Read every value below as a machine-learned estimate of what the stated method would give, not as a calculation or measurement. Some random noise has been added.

For the interface segregation energy (referenced to the dopant inside the semiconductor, negative if the best interface site attracts it) of the amorphous Sc2O3/Si3Ge(001) heterointerface hosting phosphorus on a host lattice site (remark: an idealized interface; a learned potential made the glass), ML-estimated r2SCAN meta-GGA yields -0.93 eV.
Our ML-estimated r2SCAN meta-GGA estimate of the best-site segregation energy for the Y3Si5/Ge(001) heterointerface hosting the Nb_i defect (remark: an idealized interface) is -2.1 eV.
Within ML-estimated r2SCAN meta-GGA, the interface segregation energy for a single hydrogen interstitial at the interface between Fe (bcc) and Ge(110) (remark: an idealized interface) comes to -1.43 eV.
Method: ML-estimated r2SCAN meta-GGA; property: solute segregation energy (energy with the dopant at its preferred interface site less that with it in the semiconductor); structure: chlorine at an interstitial site located at the Ge(001)/VIr3 (relaxed from COD 1538096) boundary (remark: an idealized interface); value: -1.68 eV.
Going by ML-estimated r2SCAN meta-GGA, the interface segregation energy for one hafnium atom in an interstitial position at the junction of VGe2 and Si(001) (remark: an idealized interface) should be -2.48 eV.
Within ML-estimated r2SCAN meta-GGA, the best-site segregation energy for Ta on Ge(111) with the gold interstitial at the interface (remark: an idealized interface) comes to -1.81 eV.
Density functional theory with ML-estimated r2SCAN meta-GGA puts the dopant segregation energy (positive if the dopant prefers the semiconductor interior to every interface site) for the Nb (bcc)/Si(001) interface with sulfur on the Si sublattice (remark: an idealized interface) at about -1.9 eV.
With the ML-estimated r2SCAN meta-GGA functional, the best-site segregation energy for a single manganese interstitial at the GdSi/Ge(110) interface (remark: an idealized interface) works out to -3.18 eV.
For the interfacial segregation energy of the As_Si substitutional defect at an interface site in the amorphous Sc0.9Al0.1O1.5/Si(001) stack (remark: an idealized interface; a learned potential made the glass), ML-estimated r2SCAN meta-GGA yields -0.6 eV.
We report the ML-estimated r2SCAN meta-GGA interface segregation energy (lowest-energy interface site minus semiconductor bulk site) for one tellurium atom in place of a host Ge atom sitting between the LaGe film and the Ge(110) surface (remark: an idealized interface) as -3.2 eV.
The predicted segregation energy (energy change on moving the dopant from inside the semiconductor to its most stable interface site) for a substitutional selenium atom sitting between the Mg film and the Si(001) surface (remark: an idealized interface), using ML-estimated r2SCAN meta-GGA, is -2.8 eV.
The value we adopt for the ML-estimated r2SCAN meta-GGA interfacial segregation energy (energy at the preferred interface site, taking the semiconductor interior as zero) of beryllium on a host lattice site at the interface of Si(110) with an overlayer of Cu (remark: an idealized interface) is -1.5 eV.
Estimated segregation energy (negative when the best interface site is more stable than a site inside the semiconductor) for substitutional phosphorus on the Si site at an interface site in the Nb3Rh/Si(001) stack (remark: an idealized interface) (ML-estimated r2SCAN meta-GGA): -0.4 eV.
If you need the interface segregation energy for tungsten at an interstitial site where PtGe meets Si(111) (remark: an idealized interface), ML-estimated r2SCAN meta-GGA gives about -2.4 eV.
System: the Ni2Si (Co2Si type)/Ge(111) interface with fluorine at an interstitial site (remark: an idealized interface); functional: ML-estimated r2SCAN meta-GGA; segregation energy (negative when the best interface site is more stable than a site inside the semiconductor): -1.7 eV.
Property: dopant segregation energy; system: the In_Si substitutional defect at an interface site in the ReSi/Si(111) stack (remark: an idealized interface); ML-estimated r2SCAN meta-GGA value: -1.33 eV.
Using ML-estimated r2SCAN meta-GGA, we find that the segregation energy (best interface site versus semiconductor bulk, negative values favour pile-up) for the Ir (fcc)/Ge(001) interface with one arsenic atom in place of a host Ge atom (remark: an idealized interface) is -2.0 eV.
The ML-estimated r2SCAN meta-GGA segregation energy for interstitial sodium at the NbGe2/Ge(110) interface (remark: an idealized interface) is about -1.8 eV.
